Estimates, from a fitted model

# ML-estimated volume per atom [Å³]; ML-estimated formation enthalpy [eV/atom]; ML-estimated coefficient of linear thermal expansion [10⁻⁶/K]; ML-estimated melting point [kelvin]
H6IrNa2Zn2 | 11.51 -0.28 29.0 700
Na₂SnSe₃ (Cc, no. 9) | 28.2 -0.9 23.2 840
CsAg2(OH)3 | 15.34 -0.9 23.1 610
RbLaF₆ | 16.45 -3.1 24.8 750
CeK₄.₈₅Na₀.₁₅Cu₂N₁₂O₂₄ | 13.63 -0.8 26.0 630
Li₃Eu₃SiI₅O₁₀ | 18.61 -2.3 15.6 1200
S₃N₁₂F₇ | 14.39 -0.21 36.0 240
Co₂Ta₂V₀.₉₂P₀.₀₈O₈ | 11.06 -2.4 8.0 1800
RbScCuP₂O₈ (P2₁/c, no. 14) | 13.54 -2.6 9.3 1500
C2/m CsGaS2O6 | 16.34 -1.8 20.7 920
Zn₆RuO₈ | 10.87 -1.6 8.8 1600
KMoAg₂F₆ | 15.62 -2.1 22.5 830
Cs2P3H3C3S4O6 | 17.92 -1.2 25.5 600
CsGa2MnAs3H4O14 | 12.81 -1.7 12.4 1000
K₂RbGdP₂O₈ | 15.02 -2.9 19.1 1500
BiDy₃B₄O₁₂ | 11.81 -3.0 8.1 1700
C₁₉NO₁₉Os₇ | 16.33 -0.64 14.3 870
CaAs₂(HI₂)₄ | 30.9 -0.45 30.5 450
Fm-3m AgSmSe2 | 24.9 -1.4 14.0 1500
Co₅Ge₃Sc | 13.13 -0.42 12.1 1500
SrPr₀.₃Gd₀.₇CoO₄ | 12.81 -2.8 10.5 1900
Au₆Ge₃Sm₂ (P6̄2m, no. 189) | 19.33 -0.55 15.0 1300
P42/mmc SrMg2H8Mn | 10.24 -0.38 16.5 1100
Rb₂Ga₂Bi₂O₇ (P2₁/c, no. 14) | 18.39 -1.8 15.7 1200
Na₂MnCuC₆N₆O₂ | 16.96 -0.31 15.0 650
K₃LaP₂O₈ | 14.80 -2.9 19.0 1500
Na2Ba2P2O7F2 | 14.27 -3.1 18.6 1400
Rb₉Yb₃Sn₁₂O₃₂F₂ | 15.11 -2.3 11.0 1700
Sc₁₃Sn₅ | 23.1 -0.63 12.6 1900
Im-3m Mn0.9Hf0.1 | 13.33 -0.09 14.3 1700
CsAlP₄O₁₂ | 14.64 -2.7 16.3 1100
ErBiMo₂O₉ | 14.33 -2.3 8.3 1300